Mo8FeCa7O32 [P1] was studied in ML-B3LYP, where its static relative permittivity equals 11.5.
Tl3AgMo2O8 [P-3m1] was studied in ML-r2SCAN+U and HSE06, where its static relative permittivity equals 21.5.
LiNdSn2O6 [Pmc21] was studied in ML-r2SCAN, where its static relative permittivity equals 15.6.
Within ML-r2SCANh, Cs2Li3NbO8 [Cm] is found to have a static relative permittivity of 8.0.
Within ML-r2SCAN, SbO5P [Pnma] is found to have a static relative permittivity of 7.2.
Within ML-r2SCAN, Na2Ce4O9 [P1] is found to have a static relative permittivity of 20.7.
Within ML-r2SCAN, Ra4Zn4BPN8 [P-1] is found to have a static relative permittivity of 18.8.
Y2BaO4 [C2/m] was studied in ML-r2SCAN+rVV10, where its static relative permittivity equals 16.8.